MoS$_2$(0001) (R3m)/Ag$_2$SeO$_4$(011) (Fddd) stack; ML-r2SCAN+rVV10 with HSE06 band edges; valence band discontinuity ΔE$_v$ (positive if higher in MoS$_2$): 0.55 eV
Ni$_4$B$_3$/c-BN(110); ML-DFT-r2SCAN; interfacial energy: 3.93 J/m^2